Estimated by a model fitted to DFT

{"formula": "CoPt(101) [P4/mmm]/AlInN₂(010) [Pmc2₁] [wurtzite (10-10)]", "xc": "estimated r2SCAN+rVV10", "remark": "this method failed a lab check: work of separation", "work of separation W_sep [J/m2]": 1.9}
{"formula": "MgMoN₂(101̄0) [P6₃/mmc]/GaAs(110) [F4̄3m]", "xc": "estimated r2SCAN+rVV10", "work of separation W_sep [J/m2]": 1.1}
{"formula": "ErMg(100) [Pm3̄m]/MgAu(110) [Pm3̄m]", "xc": "estimated r2SCAN+rVV10", "work of separation W_sep [J/m2]": 2.2}
{"formula": "ZrGe₂(010) [Cmcm]/NiAs(101̄1) [P6₃/mmc]", "xc": "estimated r2SCAN+rVV10", "work of separation W_sep [J/m2]": 2.9}
{"formula": "V(110) on PbWO4(101) (scheelite structure)", "xc": "estimated r2SCAN+rVV10", "remark": "this method failed a lab check: a work of adhesion's change between two substrates", "work of separation W_sep [J/m2]": 2.1}
{"formula": "V₃Sb(100) [Pm3̄n]/CdS(112̄0) [P6₃mc]", "xc": "estimated r2SCAN+rVV10", "remark": "this method failed a lab check: work of separation", "work of separation W_sep [J/m2]": 2.2}
{"formula": "P21/m PbTi3O7(100) on Pnma GdAlO3(001)", "xc": "estimated r2SCAN+rVV10", "work of separation W_sep [J/m2]": 1.8}
{"formula": "NbIr(101) [P4/mmm]/Cu₂SnTe₃(121) [Imm2]", "xc": "estimated r2SCAN+rVV10", "work of separation W_sep [J/m2]": 2.2}
{"formula": "FeRh(100) [Pm3̄m]/HgCdTe₂(001) [P4̄m2] [zincblende (100)]", "xc": "estimated r2SCAN+rVV10", "remark": "this method failed a lab check: work of separation", "work of separation W_sep [J/m2]": 2}
{"formula": "YGe(111) [Cmcm]/Pb(111) [Fm3̄m]", "xc": "estimated r2SCAN+rVV10", "work of separation W_sep [J/m2]": 1.2}
{"formula": "SrGa₄(112) [I4/mmm]/YbHg(110) [Pm3̄m]", "xc": "estimated r2SCAN+rVV10", "work of separation W_sep [J/m2]": 1.6}
{"formula": "Pb(111) [Fm3̄m]/NbN(100) [Fm3̄m]", "xc": "estimated r2SCAN+rVV10", "work of separation W_sep [J/m2]": 1.1}
{"formula": "ScPt₃(100) [Pm3̄m]/KCl(100) [Fm3̄m]", "xc": "estimated r2SCAN+rVV10", "remark": "this method failed a lab check: work of separation", "work of separation W_sep [J/m2]": 0.5}
{"formula": "Lu(101̄1) [P6₃/mmc]/Ti₃AlC₂(0001) [P6₃/mmc]", "xc": "estimated r2SCAN+rVV10", "work of separation W_sep [J/m2]": 3.1}
{"formula": "ThCu₂P₂(0001) [P3̄m1]/NiBr₂(0001) [R3̄m]", "xc": "estimated r2SCAN+rVV10", "work of separation W_sep [J/m2]": 0.4}
{"formula": "P63/mmc Ta2AlC(0001) on P42/mnm Ti2N(110)", "xc": "estimated r2SCAN+rVV10", "work of separation W_sep [J/m2]": 4.2}